Surrogate-model predictions for materials that may not exist (not first-principles results):

With ML-optB86b-vdW, we obtain for monoclinic Bi5SbO8(AsO3)4 [P2] a heat of formation of -1.41 eV/atom.
Calculations on hexagonal Ti5Sb3S [P63/mcm] with ML-DFT (r2SCAN) yield a bulk modulus B of 119 GPa.
Calculations on trigonal Th3Zr4Zn2IrPd19 [P3m1] with ML-DFT (r2SCAN) yield a plasma frequency of 2.51 eV.
With ML-DFT (r2SCAN), we obtain for Mg2Y on ZnO(10-10) a specific interfacial energy of -6.46 J m-2.
With ML-DFT (r2SCAN), we obtain for LuHSO [P-43m] a r2SCAN-calculated ε_inf of 4.74.
With ML-r2SCAN+rVV10, we obtain for P6/mmm ThNi2(10-10) on R-3m KDyS2(10-14) (remark: this method failed a lab check) an interface separation energy of 1.62 J m-2.
Calculations on Al0.125Ga0.875As0.4375Sb0.5625/InP on InP(001) with ML-HSE06 + SOC (remark: this method failed a lab check) yield a conduction band discontinuity ΔEc (positive if higher in InP) of -0.30 eV.
Calculations on triclinic NaAg7Ga8O16 [P1] with ML-DFT (r2SCAN) yield an estimated energy band gap of 0.77 eV.
Calculations on melt-quenched amorphous Hf0.97Si0.03O0.8N0.8 with ML-DFT (r2SCAN) (remark: a learned potential made the glass) yield an ε(0) of 24.6.
Calculations on Lu2Mo2O9 [Cmce] with ML-r2SCANh yield a static εr of 8.4.
With ML-DFT (r2SCAN), we obtain for trigonal Nb4O5 [P-3m1] a heat of formation of -2.36 eV/atom.
With ML-r2SCAN+U+rVV10, we obtain for the orthorhombic ZnN2(3 0 2) surface [Pbca] an ionization potential of 4.67 eV.
With ML-DFT (r2SCAN), we obtain for monoclinic Ba3Gd2O5(O2) [C2/m] a heat of formation of -3.02 eV/atom.
With an ML model of a dielectric-dependent hybrid + SOC, we obtain for the PbHfO3/AgSb0.5Ta0.5O3 interface on KNbO3(001) (remark: this method failed a lab check) a conduction band discontinuity ΔEc (positive if higher in AgTa0.5Sb0.5O3) of 0.12 eV.
Calculations on Ra2Mn(OH)6 [P21/c] with ML-r2SCAN+U, with HSE06's ε∞ yield a static εr of 14.0.
With ML-DFT (r2SCAN), we obtain for monoclinic YGdOSe2 [C2/m] (temp. 300 K) a lattice thermal conductivity without isotope scattering of 3.13 W/m-K.
With ML-DFT (r2SCAN), we obtain for triclinic PdTi5Si12O36 [P-1] a bulk modulus B of 73 GPa.
Calculations on fcc Al(110) on top of cubic GaAs(110), coincidence cell 2 with ML-r2SCAN+rVV10 with HSE06 band edges (remark: this method failed a lab check) yield an n-type SBH of 0.80 eV.
Calculations on a Sb(0001) contact to monolayer WSSe (S side down) with ML-r2SCAN+rVV10 with HSE06 band edges (remark: this method failed a lab check) yield an n-type SBH of 0.26 eV.
With ML-r2SCAN+rVV10, we obtain for the monoclinic Sr2Ho3S6(0 0 1) surface [C2/m] a vacuum work function of 2.10 eV.
Calculations on the (110) surface of CuHg2GaTe4 [Pmn21] (from the bulk band edges) with ML-r2SCAN+rVV10 yield an ionization potential of 4.80 eV.
Calculations on Ca2Tm6Cd6Cu6Pb3 [P4/mbm] with ML-DFT (r2SCAN) yield a plasma frequency of 3.01 eV.
Calculations on the monoclinic Hf4O2In5(1 0 -1) surface [P2/m] with ML-RPBE yield a ΔE_O (RPBE) of -1.73 eV.
Calculations on K(110) on TiSi2(010) (C54 structure) with ML-r2SCAN+rVV10 (remark: this method failed a lab check) yield a work of interfacial separation per unit area of 0.91 J m-2.
With ML-DFT (r2SCAN), we obtain for trigonal Ta2CH2 [P-3m1] a plasma frequency of 6.76 eV.
Calculations on amorphous S94Sr6 oxynitride with 27% N with an ML model of a learned potential yield a mass density of 3.15 g cm⁻³.
With ML-DFT (r2SCAN), we obtain for amorphous Pb71Hf29 oxide (remark: a learned potential made the glass) an ε(0) of 20.9.
With ML-r2SCAN+rVV10, we obtain for monoclinic Cs4YBr2ClF4 [Pm] a mh* of 6.4 m₀.
With ML-r2SCAN+rVV10 with HSE06 band edges, we obtain for R-3m SnSb2Te4(0001) on Fd-3m Si(100) a valence band discontinuity ΔEv (positive if higher in SnSb2Te4) of 0.45 eV.
With ML-r2SCAN+U, we obtain for triclinic Gd8As7O24 [P-1] a bulk modulus B of 79 GPa.
Calculations on the orthorhombic ScMoN2(0 0 1) surface [Pmmn] with ML-DFT (r2SCAN) yield a vacuum work function of 2.96 eV.
Calculations on Mg_Al in alpha-spodumene (LiAlSi2O6) with ML-r2SCAN with HSE06 band edges (remark: further charges may be stable) yield a (0/−1) level relative to the valence band maximum of 1.82 eV.